Estimates, from a fitted model

# ML-estimated volume per atom [Å³ per atom]; ML-estimated linear thermal expansion coefficient [ppm/K]; ML-estimated formation enthalpy [eV/atom]; ML-estimated Debye temperature θ_D [K]
BaAg2H12Se2O14 11.07, 22, -1.08, 254
nickel iron aluminum oxide Ni0.85Fe0.15Al2O4 9.46, 7.0, -2.87, 719
hafnium silver fluoride HfAg2F6 13.74, 21, -2.73, 204
La21Ge12Co8Sb7 25.9, 12, -0.89, 235
AlCuH5C5NCl6 16.53, 23, -0.52, 213
Sc2CaS3O10 14.22, 11, -2.48, 398
WCuHoLiO6 [P21] 11.03, 11, -2.47, 399
barium magnesium arsenide BaMg2As2 26.9, 13, -1.09, 318
Cs3Mo2Nb9 [P63/mmc] 24.5, 13, 0.13, 182
NdPt2Ge2 18.60, 13, -0.95, 213
Eu2SeBa2O8 15.43, 10, -2.78, 319
Sb2Pb3O6 18.62, 14, -1.31, 187
Ba2SrOsO6 15.52, 11, -2.49, 313
iron scandium aluminum oxide Fe3Sc2Al3O12 10.41, 7.6, -2.88, 683
In2HB3O8 10.06, 9, -2.24, 487
zinc cobalt fluoride ZnCoF6 11.71, 19, -2.08, 355
CSbO2NF2 15.01, 23, -1.31, 215
NaZn(SeO4)F 12.61, 17, -1.62, 368
AgP2Pb 22.3, 12, 0.02, 196
Sb7Se7.36S0.64F35 17.96, 27, -1.91, 170
Ba2BiRuO5.82B0.18 15.35, 11, -2.14, 291
MgDy0.25Zr0.75 intermetallic 23.8, 12, -0.08, 284
HfAu2 intermetallic 18.02, 11, -0.60, 214
calcium germanide Ca3Ge5 23.1, 17, -0.53, 311
cesium rubidium bismuth iodide CsRb2BiI6 48.3, 36, -1.15, 102
Cu3H6O6Br8 [P-1] 16.96, 24, -0.60, 183
Tb2Si6Pt 17.77, 10, -0.69, 412
Ga2As4C6NO14 16.06, 16, -1.17, 264
scandium silver bromide ScAg3Br6 27.4, 26, -1.09, 130
NH4PbLi5OCl2 [P-1] 13.16, 25, -1.10, 279
sodium silver sulfide Na1.25Ag0.75S 21.9, 28, -0.88, 249
LaSbBr6 33.1, 27, -1.43, 142